Approximate values from a learned model for known or invented materials

Ge2MnHfS5 (P21/c)
functional: ML-r²SCAN
remark: without LO-TO splitting
ω_max(Γ): 355 cm^-1

CsHg2Br5 (P21/m)
functional: ML-r2SCAN+rVV10
remark: without LO-TO splitting
ω_max(Γ): 240 cm^-1

Sr2TaN3 (Cmc21)
functional: ML-r²SCAN
remark: without LO-TO splitting
ω_max(Γ): 861 cm^-1

YNiAuIn (F-43m)
functional: ML-r²SCAN
remark: without LO-TO splitting
ω_max(Γ): 162 cm^-1

HoIrBi2 (Immm)
functional: ML-r²SCAN
remark: without LO-TO splitting
ω_max(Γ): 168 cm^-1

YO(PO3) (Pcca)
functional: ML-r2SCAN+rVV10
remark: without LO-TO splitting
ω_max(Γ): 1185 cm^-1

ordered TiSn0.25Si0.75 (P21/m)
functional: ML-r²SCAN
remark: without LO-TO splitting
ω_max(Γ): 444 cm^-1

MnInAlS4 (I-4)
functional: ML-r²SCAN
remark: without LO-TO splitting
ω_max(Γ): 426 cm^-1

Y2Be2SiO7 (P-421m)
functional: ML-r²SCAN
remark: without LO-TO splitting
ω_max(Γ): 1038 cm^-1

Zn3Cd3As4O12 (Pm)
functional: ML-r2SCANh
remark: without LO-TO splitting
ω_max(Γ): 824 cm^-1

CoTeO3·2H2O (P21/c)
functional: ML-r2SCAN+U
remark: without LO-TO splitting
ω_max(Γ): 3695 cm^-1

Na3Ce2YSe6 (C2/m)
functional: ML-r2SCAN+rVV10
remark: without LO-TO splitting
ω_max(Γ): 203 cm^-1

MnFeS3 (P21/m)
functional: ML-r²SCAN
remark: without LO-TO splitting
ω_max(Γ): 358 cm^-1

CH3CoK3O7P2 (P21/m)
functional: ML-r2SCAN+rVV10
remark: without LO-TO splitting
ω_max(Γ): 3486 cm^-1

BaLa2Sn2O8 (R-3m)
functional: ML-r2SCAN+rVV10
remark: without LO-TO splitting
ω_max(Γ): 706 cm^-1

Co3Se4O10Cl2 (C2/m)
functional: ML-r2SCAN+U
remark: without LO-TO splitting
ω_max(Γ): 864 cm^-1

elpasolite Cs2KGaF6
functional: ML-r²SCAN
remark: without LO-TO splitting
ω_max(Γ): 508 cm^-1

Hf2CrGe12Pb2O35 (Cm)
functional: ML-r2SCAN+rVV10
remark: without LO-TO splitting
ω_max(Γ): 853 cm^-1

Tm2Si2O7 (Pnma)
functional: ML-PBEsol
remark: without LO-TO splitting
ω_max(Γ): 1069 cm^-1

BaClF5 (P-1)
functional: ML-r²SCAN
remark: without LO-TO splitting
ω_max(Γ): 639 cm^-1

CsSrBi (Pnma)
functional: ML-r2SCAN+rVV10
remark: without LO-TO splitting
ω_max(Γ): 131 cm^-1

Ag6W2S3O3F6 (P-1)
functional: ML-r²SCAN
remark: without LO-TO splitting
ω_max(Γ): 945 cm^-1

BaPtRuO6 (P312)
functional: ML-r²SCAN
remark: without LO-TO splitting
ω_max(Γ): 665 cm^-1

HCaP3O9 (P-1)
functional: ML-r²SCAN
remark: without LO-TO splitting
ω_max(Γ): 2444 cm^-1

Y8CTe4S3 (R-3m)
functional: ML-r²SCAN
remark: without LO-TO splitting
ω_max(Γ): 383 cm^-1

Rb6Si10O23 (Amm2)
functional: ML-r²SCAN
remark: without LO-TO splitting
ω_max(Γ): 1207 cm^-1

Ca7Zr2Sb2S8 (P42/mnm)
functional: ML-r2SCAN+rVV10
remark: without LO-TO splitting
ω_max(Γ): 353 cm^-1

Co3CaMn2O5Se2 (I-4m2)
functional: ML-r²SCAN
remark: without LO-TO splitting
ω_max(Γ): 599 cm^-1

SbPb2Br2F5 (Pbcm)
functional: ML-r²SCAN
remark: without LO-TO splitting
ω_max(Γ): 478 cm^-1

SrAgF5 (C2/c)
functional: ML-r²SCAN
remark: without LO-TO splitting
ω_max(Γ): 536 cm^-1

FeScTeO6 (P42nm)
functional: ML-r2SCAN+U
remark: without LO-TO splitting
ω_max(Γ): 777 cm^-1

CsAgNpS3 (Cmcm)
functional: ML-r2SCAN+rVV10
remark: without LO-TO splitting
ω_max(Γ): 305 cm^-1